* BGeInOx glass (B:Ge:In = 81:16:3): ML-r2SCAN with HSE06's shift (remark: a learned potential made the glass; this method failed a lab check) predicted Tauc gap 6.29 eV
* TiLaOx glass (Ti:La = 87:13): ML-r2SCAN with HSE06's shift (remark: a learned potential made the glass; this method failed a lab check) predicted Tauc gap 4.09 eV
* amorphous Sb29As10S61: ML-r2SCAN with HSE06's shift (remark: a learned potential made the glass; this method failed a lab check) predicted Tauc gap 1.90 eV
* Al–Se–S glass (5 at.% Al, 66 at.% Se and 29 at.% S): ML-r2SCAN with HSE06's shift (remark: a learned potential made the glass; this method failed a lab check) predicted Tauc gap 1.59 eV